single-layer BiOI/graphite by ML-r2SCAN+rVV10 with HSE06 band edges (remark: this method failed a lab check) → n-type SBH -0.15 eV
MgSCl in Cmce, at 300 K by ML-r2SCAN → κ$_{lat}$ without phonon-isotope scattering 3.7 W/(m·K)
C$_8$H$_{13}$CdBr$_2$N$_5$O$_4$ in P$\bar{1}$ by ML-r2SCAN+rVV10 → shear modulus of elasticity 6.8 GPa
Br3 C1 F3 Si1(10$\bar{1}$) in P2$_1$/c by ML-r2SCAN → surface energy σ 0.03 J m-2
Zn3As2 in Ia-3 by ML-r2SCAN → static ε$_r$ 28.4
non-crystalline (Hf$_{0.43}$Zr$_{0.42}$Si$_{0.1}$Ti$_{0.05}$)O$_2$ by ML-r2SCAN (remark: a learned potential made the glass) → zero-frequency dielectric constant 19.3
YZn2MoO6 in R-3m, (01-15) surface by ML-r2SCAN → vacuum work function 4.24 eV
interface between Ti$_3$SiC$_2$ and InAlAs$_2$(110) by ML-r2SCAN → interfacial energy σ -0.55 J m-2
junction between In$_{0.875}$Ga$_{0.125}$As and MgSe, (001) orientation, at the in-plane lattice constant of InP by ML-HSE06 + SOC (remark: this method failed a lab check) → valence-band offset (first layer minus the second layer) 1.90 eV
non-crystalline Hf-Sc-Si-O (cation ratio Hf:Sc:Si = 83:13:4) by ML-r2SCAN+rVV10 (remark: a learned potential made the glass) → Young's modulus E 147 GPa
Nb2V3Ir in P63/mmc, (10-12) surface by ML-r2SCAN → vacuum work function 3.93 eV
C1 Ge1 Ta2(0001) in R$\bar{3}$m by ML-r2SCAN → surface energy σ 1.85 J m-2